* Ir(001) on SrO-ended SrTiO3(001) (cubic perovskite structure): ML-r2SCAN+rVV10 with HSE06 band edges n-type Schottky barrier 1.02 eV
* tetragonal Ti₅Te₄ (110)/orthorhombic ScAlN₂ (010) [wurtzite (10-10)] Schottky contact: ML-r2SCAN+rVV10 with HSE06 band edges (remark: this method failed a lab check) n-type Schottky barrier 1.80 eV
* LaP3O9 (space group C2221): ML-r²SCAN (remark: without LO-TO splitting) ω_max(Γ) 1302 cm-1
* In7Ge3 (space group I4/mmm): ML-r²SCAN plasma frequency ω_p 7.41 eV
* Fm-3m YH2(111) on Fm-3m BaF2(111): ML-r2SCAN+rVV10 (remark: this method failed a lab check) ideal work of separation 0.61 J/m2
* Ir (111)/rock salt-type BaO (001) interface: ML-r2SCAN+rVV10 with HSE06 band edges n-type Schottky barrier 2.08 eV
* amorphous 46Nb₂O₅·29.2TiO₂·17.5WO₃·7.3SiO₂: ML-r2SCAN with HSE06's shift (remark: a learned potential made the glass; this method failed a lab check) predicted optical band gap E_g from the Tauc plot 4.09 eV
* PtBiZn₃BeS₇ (space group Cmcm): ML-HSE06 predicted bandgap 0.09 eV
* HfFeSi (space group P-62m): ML-r²SCAN plasma frequency ω_p 2.15 eV
* In₀.₀₆₂₅Ga₀.₉₃₇₅As/MgS interface, coherently strained to (110)-oriented GaAs: ML-HSE06+SOC (remark: this method failed a lab check) valence band offset E_v(In₀.₀₆₂₅Ga₀.₉₃₇₅As) − E_v(MgS) 2.53 eV
* amorphous In53Zn20Hf17Sn10 oxide: ML-r²SCAN (remark: a learned potential made the glass) static relative permittivity 16.5
* VNbO₅ (space group Pbcm): ML-r2SCAN+U m_e* 0.76 m0